In place of calculations or measurements, all entries below give a machine-learned model's estimate of what the named method would yield. Some random noise has been added.

The surrogate HSE06 neutral-pair binding energy (positive when the pair is more stable than its separate neutral parts) for the nearest-neighbour pair of Ag at a site normally held by W and the Cl_S substitutional defect in WS2 (P63/mmc) is 2.1 eV.
For Cl occupying one O site adjacent to a single Ti atom replacing La in LaAlO3 (R-3c), the surrogate HSE06 pairing energy (isolated neutral defects minus neutral pair, positive if bound) is 2.1 eV.
The surrogate HSE06 number for the binding energy of Cu at an interstitial site as a nearest neighbour of an interstitial B atom in zinc-blende AlAs (remark: all defects neutral) is 1.5 eV.
The value we adopt for the surrogate HSE06 neutral binding energy (referenced to the two isolated neutral defects, positive if pairing is favoured) of zinc-blende GaAs containing Te at a site normally held by As and substitutional B on the Ga site as nearest neighbours is 0.6 eV.
For reference, the surrogate HSE06 pair binding energy (energy of the isolated neutral defects minus that of the neutral pair) for the V_Ga defect paired with one Pd atom in place of a host Ga atom at nearest-neighbour distance in zinc-blende GaP is 0.20 eV.
Density functional theory with surrogate HSE06 puts the pair binding energy for a single Ti interstitial next to Co at a site normally held by N in orthorhombic Si2N2O (remark: all defects neutral) at 3.6 eV.
In the case of a pair of adjacent defects in InGaAs2 (P-4m2) comprising the Mo_i defect and a single Mg atom replacing Ga, the binding energy (separated minus paired, all defects neutral) from surrogate HSE06 is 1.1 eV.
Here the defect-defect binding energy for a defect pair in ZrO2 (P21/c) with the Si_Zr substitutional defect next to an extra Mn atom between lattice sites (remark: all defects neutral) is given by surrogate HSE06 as 2.3 eV.
Going by surrogate HSE06, the binding energy (separated minus paired, all defects neutral) for the nearest-neighbour configuration of one B atom in an interstitial position and C at an interstitial site in rock-salt MgO should be 5.64 eV.
Next is the S interstitial and a single Zn interstitial in adjacent positions in the bulk 2H-MoS2 lattice, where surrogate HSE06 puts the defect binding energy (pair and separate parts all uncharged, positive means bound) at about 1.0 eV.
Surrogate HSE06 puts the pairwise binding energy for rhombohedral LaAlO3 containing interstitial Nb and the Zn interstitial as nearest neighbours (remark: all defects neutral) at 1.3 eV.
Entry for the 1NN complex of H at an interstitial site with Ti at a site normally held by Ce in fluorite CeO2: surrogate HSE06 binding energy (neutral pair relative to its separate neutral parts, positive if bound) = 2.3 eV.
With exchange and correlation described by surrogate HSE06, the pairwise binding energy for the P_Te substitutional defect in the first coordination shell of interstitial Hf in ZnTe (remark: all defects neutral) is 2.3 eV.
For Sn on the Mo sublattice and a single Mn adatom on neighbouring sites in monolayer MoS2, surrogate HSE06 gives the neutral binding energy (referenced to the two isolated neutral defects, positive if pairing is favoured) as about 3.4 eV.
Result for the nearest-neighbour configuration of an extra Li atom between lattice sites and a single Au interstitial in In2O3, surrogate HSE06 level, defect binding energy (pair and separate parts all uncharged, positive means bound): about 0.9 eV.
Our surrogate HSE06 estimate of the neutral-state binding energy for HfO2 (P21/c) containing one Au atom in an interstitial position and the Au_Hf substitutional defect as nearest neighbours is 1.9 eV.
The predicted neutral-pair binding energy for S on the O sublattice in the first coordination shell of one Mo atom in an interstitial position in TiO2 (I41/amd), using surrogate HSE06, is 0.7 eV.
For a system consisting of a single Re atom replacing Mo in the first coordination shell of Fe occupying one Mo site in monolayer MoS2, the surrogate HSE06 binding energy (cost of moving the two defects far apart, all species neutral) is about 0.8 eV.
